ML-r²SCAN gives ordered Al1.2Ga0.8H3Cl3 in P21/c, #14 (temperature: 300) a mean lattice thermal conductivity with one isotope of each element at 300 K by the Boltzmann equation in r2SCAN of 0.7 W/(m K).
ML-r²SCAN gives C5H7I3N2 in P-1, #2 (at 300 K) an isotopically pure lattice thermal conductivity of 1.0 W/(m K).
ML-r²SCAN predicts that Ge2O6Si in P42/mnm, #136 (at 300 K) has an isotopically pure lattice thermal conductivity of 39 W/(m K).
ML-r²SCAN predicts that Ba16BiO40Th2V7 in P4/mmm, #123 (temperature: 300) has a mean lattice thermal conductivity with one isotope of each element at 300 K by the Boltzmann equation in r2SCAN of 1.0 W/(m K).
ML-r²SCAN+rVV10 gives AcHfLaP2S4Ti in P21, #4 (at 300 K) an isotopically pure lattice thermal conductivity of 2.4 W/(m K).
ML-r²SCAN+U predicts that B4BiO9Tl in P21, #4 (at 300 K) has an isotopically pure lattice thermal conductivity of 1.9 W/(m K).
ML-r²SCAN gives B3KO7Se in P21/c, #14 (at 300 K) an isotopically pure lattice thermal conductivity of 1.4 W/(m K).
ML-r²SCAN gives ordered Sr0.4Ca0.6Mg3O4 in Cm, #8 (at 300 K) an isotopically pure lattice thermal conductivity of 5 W/(m K).
ML-r²SCAN+rVV10 predicts that CsS4TlY2 in P-6m2, #187 has a mean lattice thermal conductivity with one isotope of each element at 300 K by the Boltzmann equation in r2SCAN of 1.9 W/(m K).
ML-r²SCAN+U predicts that Mg2O8Ru3 in P63mc, #186 (at 300 K) has an isotopically pure lattice thermal conductivity of 12 W/(m K).
ML-r²SCAN gives ordered Hg0.5Zn0.5Te in Pna21, #33 (temperature: 300) a mean lattice thermal conductivity with one isotope of each element at 300 K by the Boltzmann equation in r2SCAN of 1.0 W/(m K).
ML-r²SCAN predicts that Zn2HgSiTe2S2 in P-1 has a mean lattice thermal conductivity with one isotope of each element at 300 K by the Boltzmann equation in r2SCAN of 1.0 W/(m K).